Cl on O's site in In2O3 in Pbcn (in the growth that favours it most) was studied in ML-r2SCAN with HSE06 band edges (remark: further charges may be stable), where its formation energy with Fermi level in mid gap equals 0.23 eV.